This document contains no calculations or measurements, only machine-learned estimates of what each named method would give. Some random noise has been added.

Entry for the complex formed when the Cl interstitial joins a monovacancy with three Mg substituted in its first shell in α-Ge (remark: all defects neutral): ML-predicted HSE binding energy of the added interstitial = about 4.6 eV.
For the Hf_i-Pt_Ge associate in zinc-blende Si0.5Ge0.5 (atomically ordered alloy), ML-predicted HSE gives the E_bind (positive = bound) for neutral pair from neutral constituents as 2.05 eV.
The ML-predicted HSE binding energy (neutral pair from neutral constituents, positive = bound) for P on Ge's site next to interstitial Pt in zinc-blende SiGe (F-43m, an ordered alloy) is 0.8 eV.
The value we adopt for the ML-predicted HSE total binding energy (fully separated minus clustered, neutral charge states throughout) of the vacancy-centred In2B2V cluster in Si is 4.11 eV.
For reference, the ML-predicted HSE total neutral-cluster binding energy for a single S3SeV defect in diamond-cubic germanium (Fd3̄m) is 8.7 eV.
